These calculated values have been blurred a little, so none is exact.

For interstitial F in monoclinic zirconia (#14) (remark: F_i(+1) can rearrange into a lower defect; the host may rearrange around F_i(0); F_i can rearrange into a lower defect), we find the approximate PBE0 charge-state transition level (0/+) referenced to the VBM to be 1.22 eV.
This section concerns Al on the Zn site neighboring Ag on the Zn site in wurtzite zinc oxide (#186), whose charge-state transition level (0/+) referenced to the VBM in approximate PBE0 is about 1.2 eV.
The charge-state transition level (0/+) referenced to the VBM that approximate HSE06 assigns to a substitutional Sb dopant neighboring a substitutional As dopant in diamond cubic silicon (#227) is 1.19 eV.
Within approximate r2SCAN, the charge-state transition level (+/6+) referenced to the VBM for Sb on the Sn site neighboring N on the O site in rutile tin dioxide (#136) (remark: N_O–Sb_Sn(+6) may not be converged; the host may rearrange around N_O–Sb_Sn(+6)) comes to 0.1 eV.
The predicted charge-state transition level (2−/0) referenced to the VBM for interstitial Cu neighboring Mg on the Al site in α-alumina (remark: the host may rearrange around Mg_Al–Cu_i(-2); Mg_Al–Cu_i can rearrange into a lower defect), using approximate r2SCAN, is about 6.3 eV.
Note that the approximate r2SCAN charge-state transition level (4+/5+) referenced to the VBM for N on O's site next to Sn on Hf's site in monoclinic HfO2 (P21/c) (remark: the host may rearrange around N_O–Sn_Hf(+5)) is -0.25 eV.
For N on the O site neighboring C on the O site in ordered Hf$_{0.5}$Zr$_{0.5}$O$_{2}$ (#7, alloy with ordered site occupancy) (remark: a level of C_O–N_O may be missing), we find the approximate PBE0 charge-state transition level (3−/−) referenced to the VBM to be about 4.12 eV.
At the approximate PBE0 level, the charge-state transition level (2+/3+) referenced to the VBM for W on the Hf site neighboring F on the O site in ordered Hf$_{0.5}$Zr$_{0.5}$O$_{2}$ (#7, alloy with ordered site occupancy) is about 3.2 eV.
In the case of Zr on the Al site in alpha-alumina, the charge-state transition level (−/0) referenced to the VBM from approximate PBE0 is about 7.86 eV.
Within approximate r2SCAN, the charge-state transition level (3−/2−) referenced to the VBM for the B vacancy in c-boron arsenide comes to 1.51 eV.
